Machine-learning estimates, not calculations

{"compound": "film of Y3Ge4(001) [Cmcm] on SiO2(100) [P4_32_12]", "method": "ML-predicted r2SCAN+rVV10", "remark": "this method failed a lab check: work of separation", "work of separation per unit area [J m-2]": 2.71}
{"compound": "P21/m TaSe3(001) on Pm-3m LaSn3(100)", "method": "ML-predicted r2SCAN+rVV10", "work of separation per unit area [J m-2]": 1.43}
{"compound": "Fd-3m LuRh2(111) on Pm-3m ThTe(111)", "method": "ML-predicted r2SCAN+rVV10", "work of separation per unit area [J m-2]": 4.26}
{"compound": "film of Ru(10-11) [P6_3/mmc] on TiSi2(111) [Fddd]", "method": "ML-predicted r2SCAN+rVV10", "work of separation per unit area [J m-2]": 4.64}